LaInTe₃ (space group P2₁/m, #11), point defect Te_{La}, in the growth that favours it most
functional: ML-r2SCAN+rVV10 with HSE06 band edges
remark: further charges may be stable
E_form (E_F at midgap): 1.21 eV

Mg₃GeO (space group Pm3̄m, #221), V_{Mg} migration, ion charge: 2, path: the easiest
functional: ML-r2SCAN on a learned potential's paths
E_mig: 0.49 eV

(010) InGeSiAs surface (space group I2₁2₁2₁, #24)
functional: ML-r2SCAN+rVV10
surface formation energy: 0.91 J/m^2

Cu(100)/LiCl(100) Schottky contact
functional: ML-r2SCAN+rVV10 with HSE06 band edges
remark: this method failed a lab check
n-type Schottky barrier height: 3.67 eV

(130) ordered In₀.₂Al₀.₈As surface (space group Imm2, #44)
functional: ML-r2SCAN+rVV10
surface formation energy: 0.95 J/m^2

Y(0001) on fluorite-structured NiSi₂(111)
functional: ML-r2SCAN+rVV10
remark: this method failed a lab check
ideal work of separation (W_sep): 3.36 J/m^2

interface of Al₀.₃₁₂₅Ga₀.₆₈₇₅P₀.₆₈₇₅Sb₀.₃₁₂₅ with In₀.₇₅Al₀.₀₆₂₅Ga₀.₁₈₇₅As, coherently strained to (001)-oriented Zn₀.₂₅Cd₀.₇₅Se
functional: ML-HSE06 with spin–orbit coupling
remark: this method failed a lab check
barrier height for holes going from Al₀.₃₁₂₅Ga₀.₆₈₇₅P₀.₆₈₇₅Sb₀.₃₁₂₅ to In₀.₇₅Al₀.₀₆₂₅Ga₀.₁₈₇₅As: 0.21 eV

CuInTiTe3 (space group P21/m)
functional: ML-r2SCAN
modulus of rigidity: 16.2 GPa

Ir₃Fe₈Pt (space group P3m1, #156)
functional: ML-r2SCAN
plasma frequency: 3.50 eV

4H-SiC(0001̄)–ScRe₂ interface
functional: ML-r2SCAN with HSE06 band edges
remark: this method failed a lab check
n-type Schottky barrier height: 1.07 eV

hexagonal NbN(101̄0) on top of hexagonal MoTe₂(0001)
functional: ML-r2SCAN+rVV10
remark: this method failed a lab check
separation work: 0.45 J/m^2

HoInSn₂O₇ (space group C2, #5)
functional: ML-HSE06
remark: 4f levels left out
estimated bandgap energy: 3.54 eV

(0001) ScAl₇Cu₅Rh₃ surface (space group P312, #149)
functional: ML-r2SCAN
ΔE_NH₃* (r2SCAN): -1.27 eV

BaZn₂Al₃ (space group P6/mmm, #191)
functional: ML-r2SCAN
bulk modulus K: 61 GPa

PbNi₄Ag₃O₈ (space group R3̄m, #166)
functional: ML-r2SCAN
modulus of rigidity: 34.8 GPa

MgF2 (space group P42/mnm), (100) surface, from the bulk band edges
functional: ML-r2SCAN
valence band maximum below the vacuum level: 10.39 eV

Zn₂SnTa₂O₈ (space group C2/c, #15)
functional: ML-r2SCAN
m_e*: 3.7 mₑ

Ba₂₄AlLi₇O₄₀ (space group I4̄m2, #119)
functional: ML-r2SCAN+U
E_f: -2.37 eV/atom

LiOH(001)/t-HfO₂(001) stack
functional: ML-r2SCAN+rVV10 with HSE06 band edges
barrier height for holes going from LiOH to HfO₂: 0.86 eV

Zn₃AsTe₂ (space group P3̄m1, #164)
functional: ML-r2SCAN+rVV10
estimated bandgap energy: 0.00 eV

amorphous Hf₀.₇₂Ba₀.₂₈O₁.₃₁₆N₀.₂₆₉
functional: ML-r2SCAN
remark: a learned potential made the glass
static dielectric constant: 17.5

P63/mmc MoS2(0001) on P4/nmm NdOCl(001)
functional: ML-r2SCAN+rVV10 with HSE06 band edges
remark: 4f levels left out
barrier height for holes going from MoS₂ to NdOCl: 2.33 eV

Fe₂BAuSe₅ (space group C2/c, #15), at 300 K
functional: ML-r2SCAN
lattice contribution to thermal conductivity in the isotopically pure limit: 0.95 W m⁻¹ K⁻¹

NaLi₂Mg₂SbO₆ (space group C2/m, #12)
functional: ML-r2SCAN
static k value: 11.4

amorphous 52SiO₂–25CaO–23WO₃ (mol%)
functional: ML-r2SCAN+rVV10
remark: a learned potential made the glass
formation energy E_f: -2.85 eV/atom

Ba₂CuSe₃ (space group P4/mmm, #123)
functional: ML-r2SCAN
plasma frequency: 2.46 eV

InGaP₂(110)–ErPt₂ interface
functional: ML-r2SCAN
interfacial energy σ: 0.31 J/m^2

amorphous Si₀.₅₃Hf₀.₄₇O₁.₇₉₇N₀.₁₃₅
functional: ML-r2SCAN+rVV10
remark: a learned potential made the glass
dens.: 5.54 g/cm^3

HfRuRhSn (space group F-43m)
functional: ML-r2SCAN
E_f: -0.70 eV/atom

MoO(AsO₄) (space group P4/n, #85)
functional: ML-HSE06
effective mass of holes: 8.5 mₑ

CuAu(101) on MgTiO3(0001) (ilmenite structure)
functional: ML-r2SCAN+rVV10
remark: this method failed a lab check
ideal work of separation (W_sep): 0.80 J/m^2

CaTl2S4 (space group Pnma)
functional: ML-r2SCAN+rVV10
modulus of rigidity: 16.7 GPa